Estimates for ideal, clean interfaces

β-W (110)/Ni2Si (001) interface by ML-r²SCAN+rVV10 -> work of separation W_sep 5.55 J/m²
I4/mmm Hf3Te2(001) on Pm-3m TbHg(111) by ML-r²SCAN+rVV10 -> work of separation W_sep 1.31 J/m²
Pm-3m YbIn(100) on Im-3m Fe(100) by ML-r²SCAN+rVV10 -> work of separation W_sep 2.39 J/m²
I41md NbAs(101) on Pnma CoB(001) by ML-r²SCAN+rVV10 -> work of separation W_sep 3.37 J/m²
RbDyO2 (10-14)/GdNbO4 (010) interface by ML-r²SCAN+rVV10 -> work of separation W_sep 0.99 J/m²
BiOBr (001)/CaHI (001) interface by ML-r²SCAN+rVV10 -> work of separation W_sep 0.33 J/m²
CrO2 (101)/Nd2O2Se (0001) interface by ML-r²SCAN+rVV10 (remark: this method failed a lab check: work of separation) -> work of separation W_sep 1.68 J/m²
Ir (110)/SiS2 (110) interface by ML-r²SCAN+rVV10 (remark: this method failed a lab check: work of separation) -> work of separation W_sep 1.37 J/m²
Zr5Ge3 (10-10)/CuAu3 (100) interface by ML-r²SCAN+rVV10 -> work of separation W_sep 3.67 J/m²
HfGe2 (010)/ScF3 (100) interface by ML-r²SCAN+rVV10 (remark: this method failed a lab check: work of separation) -> work of separation W_sep 0.87 J/m²
Ta4N5 (001)/Cu15Si4 (100) interface by ML-r²SCAN+rVV10 -> work of separation W_sep 2.06 J/m²
P63/mmc PdTe(0001) on P63/mmc Nb4AlC3(0001) by ML-r²SCAN+rVV10 -> work of separation W_sep 3.38 J/m²
Cmcm ScSi(111) on Pnma CaTiO3(001) by ML-r²SCAN+rVV10 (remark: this method failed a lab check: work of separation) -> work of separation W_sep 1.55 J/m²
P4/mmm NbRu(111) on P4/mmm MnGa(001) by ML-r²SCAN+rVV10 -> work of separation W_sep 4.17 J/m²
YCu5 (10-10)/V3Sn (100) interface by ML-r²SCAN+rVV10 -> work of separation W_sep 3.09 J/m²
VIr3 (100)/cubic CdSe (100) interface by ML-r²SCAN+rVV10 (remark: this method failed a lab check: work of separation) -> work of separation W_sep 2.94 J/m²
Pt2Ge (11-21)/Er2O2Se (01-11) interface by ML-r²SCAN+rVV10 (remark: this method failed a lab check: work of separation) -> work of separation W_sep 1.3 J/m²
Mn2Au (103)/BaMoO3 (110) interface by ML-r²SCAN+rVV10 -> work of separation W_sep 1.71 J/m²
ThO2 (111)/Ta3N5 (001) interface by ML-r²SCAN+rVV10 -> work of separation W_sep 1.4 J/m²
Pm-3m Ti3AlN(110) on P-4m2 InGaAs2(112) [zincblende (110)] by ML-r²SCAN+rVV10 (remark: this method failed a lab check: work of separation) -> work of separation W_sep 3.19 J/m²
Pnma Ru2Si(001) on I-42d ZnCN2(110) by ML-r²SCAN+rVV10 (remark: this method failed a lab check: work of separation) -> work of separation W_sep 1.14 J/m²
SnS2 (0001)/monoclinic BiVO4 (110) interface by ML-r²SCAN+rVV10 -> work of separation W_sep 0.25 J/m²
CoAsS (100)/Bi2OS2 (001) interface by ML-r²SCAN+rVV10 -> work of separation W_sep 1.03 J/m²
Fm-3m Ir2P(100) on I4/mmm Pt2Si(112) by ML-r²SCAN+rVV10 -> work of separation W_sep 3.91 J/m²